Learned estimates of DFT results for materials that may not exist (not calculations)

Formula & Method & Remark & ΦBn [eV] \\
\hline
monolayer gallium(II) sulfide/yttrium (10-10) & ML-r²SCAN+rVV10 with HSE06 band edges & this method failed a lab check & 1.68 \\
monolayer tin monosulfide/iron (110) & ML-r²SCAN+rVV10 with HSE06 band edges & this method failed a lab check & 0.95 \\
monolayer WSi2N4/lead (100) & ML-r²SCAN+rVV10 with HSE06 band edges & this method failed a lab check & 0.78 \\
monolayer platinum disulfide/titanium diselenide & ML-r²SCAN+rVV10 with HSE06 band edges & this method failed a lab check & 1.18 \\
monolayer BiOBr on Sn(101) & ML-r²SCAN+rVV10 with HSE06 band edges & this method failed a lab check & -0.35 \\
monolayer tin monoxide/vanadium diselenide & ML-r²SCAN+rVV10 with HSE06 band edges & this method failed a lab check & 2.77 \\
monolayer palladium diselenide/cadmium (10-10) & ML-r²SCAN+rVV10 with HSE06 band edges & this method failed a lab check & 0.66 \\
monolayer SnS2 on graphite & ML-r²SCAN+rVV10 with HSE06 band edges & this method failed a lab check & 0.25 \\
monolayer PtTe2 on PtTe & ML-r²SCAN+rVV10 with HSE06 band edges & this method failed a lab check & 0.79 \\
monolayer InSe on Tl(0001) & ML-r²SCAN+rVV10 with HSE06 band edges & this method failed a lab check & 0.04 \\
monolayer tin diselenide/vanadium nitride (100) & ML-r²SCAN+rVV10 with HSE06 band edges & this method failed a lab check & 0.04 \\
monolayer zirconium disulfide/niobium carbide (100) & ML-r²SCAN+rVV10 with HSE06 band edges & this method failed a lab check & 0.31 \\
monolayer tin monoxide/ruthenium aluminide (110) & ML-r²SCAN+rVV10 with HSE06 band edges & this method failed a lab check & 1.87 \\
monolayer WSSe (S side down) on Ti2CCl2 & ML-r²SCAN+rVV10 with HSE06 band edges & this method failed a lab check & 0.72 \\
monolayer palladium diselenide/silver (100) & ML-r²SCAN+rVV10 with HSE06 band edges & this method failed a lab check & 0.68 \\
monolayer molybdenum diselenide/tungsten (100) & ML-r²SCAN+rVV10 with HSE06 band edges & this method failed a lab check & 0.77 \\